compound	space group	case	functional	remark	result
ZrHf3O8	P1, No. 1	Zr self-interstitial	ML-HSE06	further charges may be stable	(1+/0) CTL above the VBM 4.13 eV
Rb2Ge3P3	C2/m, No. 12	-	ML-r²SCAN	-	hole effective mass mh* 1.54 mₑ
Fe4Al8ZrTh3	C2/m, No. 12	-	ML-r2SCAN, quasi-harmonic to first order	-	mean linear thermal expansion coefficient at 300 K from r2SCAN 10.0 ppm/K
VPt	Cmmm	(110) surface	ML-r²SCAN	-	surface energy 2.39 J/m^2
C14H26N2O12Zn(010)	P-1, No. 2	-	ML-r2SCAN+rVV10	-	ionization energy 5.73 eV
AlZnAgF6	P-31c, No. 163	at T = 300 K	ML-r²SCAN	-	κL (isotopically pure) 1.80 W/mK
Fe4Zr2Si5	Ibam, No. 72	neutral vacant Zr site, Zr-rich conditions	ML-r²SCAN	-	formation enthalpy 3.39 eV
SnAg3Ca4	R-3m, No. 166	-	ML-r²SCAN	-	estimated Eg 0.00 eV